Please note that all values here are machine-learned estimates of the indicated method's results, not actual calculations or measurements. Some random noise has been added.

For reference, the estimated HSE06 complex binding energy (sum of the two neutral formation energies minus that of the neutral pair) for substitutional H and substitutional Al on neighbouring sites in Ge is 0.71 eV.
The estimated r2SCAN number for the segregation energy (energy change on moving the dopant from inside the semiconductor to its most stable interface site) of interstitial Ti located at the Si(110)/W boundary (remark: an idealized interface) is about -1.59 eV.
According to estimated r2SCAN, the relaxed work of separation (cost per unit area of detaching the film, with the impurity on the more favourable face) for Cr(110)/NbN(001) (rock salt structure) with N at 0.40 monolayer coverage between film and substrate (remark: not checked against measurements) equals 2.2 J/m².
For reference, the estimated HSE06 binding energy (drop in energy from two distant neutral defects to one neutral pair) for the nearest-neighbour configuration of an extra Co atom between lattice sites and interstitial Ti in BN (F-43m) is 4.0 eV.
The estimated r2SCAN number for the solute segregation energy (energy with the dopant at its preferred interface site less that with it in the semiconductor) of substitutional Sn sitting between the TiSi film and the Ge(111) surface (remark: an idealized interface) is 0.0 eV.
Modelling Rh(111) bonded to δ-MoN-type MoN(10-11) with Ti at a dose of 8.5e14 cm^-2 in between (remark: this method has passed no lab check, and failed one on pairs that react) with estimated r2SCAN+rVV10, one finds that the relaxed separation energy per unit area is 4.89 J/m2.
The table lists the estimated HSE06 incremental binding energy (separate cluster and interstitial minus the combined complex, all neutral) for the complex formed when a single Ru interstitial joins a cluster of two S substituted next to a vacancy in germanium as 3.2 eV.
If you need the neutral-interstitial binding energy for interstitial Li added to the dopant-decorated vacancy BiV in germanium, estimated HSE06 gives 1.7 eV.
Q: What is the estimated HSE06 interstitial detachment energy (cost of moving the added interstitial far from the cluster, all species neutral) for the S4V complex in Ge after capturing an extra Li atom between lattice sites? A: 1.7 eV.
At the estimated HSE06 level, the neutral-state binding energy for Li at an interstitial site in the first coordination shell of Au at a site normally held by Al in wurtzite AlN is 4.5 eV.
In the estimated HSE06 description of a single Br atom replacing N and interstitial Co side by side in wurtzite GaN, the association energy (energy released on pairing, with all species neutral) is about 0.2 eV.
We report the estimated HSE06 binding energy for the centre in tetragonal SrTiO3 resulting from the capture of Ni at an interstitial site by an empty Sr lattice site (remark: all defects neutral) as 4.3 eV.
If estimated r2SCAN is used for an interface between Nb3Ge and Si(001) containing the Cu_i defect (remark: an idealized interface), the resulting segregation energy (dopant energy at the best interface site minus that inside the semiconductor) is -1.6 eV.
